| crystal | space group | case | functional | remark | result |
|---|---|---|---|---|---|
| Fe1 Mg2 O6 Ru1 | R3 | - | ML-r²SCAN+U | - | highest longitudinal phonon frequency at gamma 718 cm-1 |
| Co1 Ge1 Pd4 | C2/m | - | ML-DFT-r2SCAN | - | states at Fermi level with spin-orbit coupling 0.421 per eV per atom |
| Ga6 Ni1 Sc1 | P4/mmm | - | ML-DFT-r2SCAN | - | unscreened plasma energy of free electrons 5.22 eV |
| Co3 W7 | P6_3mc | - | ML-DFT-r2SCAN | - | hydrostatic bulk modulus 294 GPa |
| Gd2 O12 Sr6 W1 | P-42_1c | - | ML-r²SCAN shifted to the HSE06 gap | - | efficiency of an ideal solar cell 0.5 μm thick by direct absorption 0.0 % |
| Al2 Mg3 S6 | R3 | - | ML-DFT-HSE06 | - | reflectance below the gap 0.109 |
| Br2 Hg2 S2 Sn1 | P6/mmm | - | ML-r²SCAN + SOC | - | conduction spin splitting coefficient α 0.0000 eV Å |
| O6 Ra3 Te1 | R-3m | - | ML-DFT-r2SCAN | - | Debye temperature 244 K |
| Ac1 Br6 Cs2 Rb1 | C2/m | - | ML-DFT-HSE06 | - | estimated least direct gap with spin-orbit coupling 5.51 eV |
| Bi2Ir2O7 (111) grown on cubic GeTe (111) | - | - | ML-r²SCAN+rVV10 | - | interface dipole -0.20 eV |
| HfZrO4 | I41/a | (112) surface | ML-DFT-r2SCAN | - | tensile surface stress averaged over directions 4.22 N/m |
| gallium selenide | R3m | H interstitial defect | ML-r²SCAN, against HSE06's band edges | - | defect's deepest level, from the nearer band edge 0.83 eV |
| I12 Li1 Pb4 Tl3 | R-3 | - | ML-r²SCAN + SOC | - | valence spin splitting coefficient α 0.0000 eV Å |
| Ta2WCo | P4/mmm | - | ML-DFT-r2SCAN | - | elastic constant (C13) 165 GPa |
| Al1 Hf1 O6 V1 | P2_1/c | calculated at 300 K | ML-DFT-r2SCAN | - | tunnelling percent of conductivity 18.9 |
| Mg2Be8Cr3B3N12 | I-4m2 | - | ML-DFT-r2SCAN | - | Debye temperature 1010 K |
| RbTlGeS3 | C2/m | - | ML-r²SCAN + SOC | - | r2SCAN gap with the coupling 2.07 eV |
| Ba2 Pt4 Zn5 | Fmmm | - | ML-DFT-r2SCAN | - | absorption of a small sphere in water (700 to 1350 nm) 5.38 μm²/μm³ |
| SrNiV4O12 | C2 | - | ML-r²SCAN+U | - | hole density of states mass 6.9 m_e |
| Ca2Ni16Al | R3m | - | ML-DFT-r2SCAN | - | spin polarisation at Fermi level -68 % |
| In2 Sn3 Sr3 Ta3 Ti10 | C2/m | - | ML-DFT-r2SCAN | - | interband ε2 (1.5 eV) 23.7 |
| Sb2O3 | Pccn | interstitial H, in the growth that favours it most | ML-r²SCAN with HSE06 band edges | further charges may be stable | formation energy with Fermi level at valence band top (charge -1) 3.78 eV |
| C5 Ti4 Zr1 | C2/m | - | ML-DFT-r2SCAN | - | daylight through a 10 nm film 27.1 % |
| Ca2 F6 Ni1 | P2_1/c | - | ML-r²SCAN+U | - | elastic constant (C12) 34 GPa |
| As2 Fe3 Na5 Nb1 Ni2 O15 | Pmma | - | ML-r²SCAN+U | - | elastic constant (C13) 75 GPa |
| Au1 Cr1 O2 | R-3m | calculated at 300 K | ML-r²SCAN+U | - | frequency below which heat is carried (50%) 100 cm-1 |
| SnTeS4 | P2/m | at 300 K | ML-r²SCAN+rVV10 | - | median lifetime (heat carriers) 14.5 ps |
| SrIrAs | P213 | - | ML-r²SCAN+rVV10 | - | universal anisotropy index 0.91 |
| Ge2 Te5 | C2/m | - | ML-r²SCAN+rVV10 shifted to the HSE06 gap | - | direct absorption at 589 nm 55.7 per μm |
| Cu2 Sc1 Sn1 Ti2 Zn2 | F-43m | - | ML-DFT-r2SCAN | - | largest spin moment within a sphere 0.77 μB |
| Be2 Cd1 Te3 | Cc | - | ML-r²SCAN+rVV10 and r²SCAN | - | size of hydrostatic d 0.25 pC/N |
| Ag4 Nb1 Y1 | P4/mmm | - | ML-DFT-r2SCAN | - | resistivity times mean free path along worst axis 48.2 ×10⁻¹⁶ Ω m² |